Compound	Space group	Theory	Conduction-band density-of-states effective mass [m_e]
Fr2AgPdBr5 (francium silver palladium bromide)	P4/mmm	ML-r2SCAN+rVV10	1.42
Ba2PdRuO6	C2/m	ML-r2SCAN meta-GGA	5.9
CsMnZrF7	Cmcm	ML-r2SCAN+U	14.0
Ba3HoGa2CO7	Aea2	ML-r2SCAN meta-GGA	2.7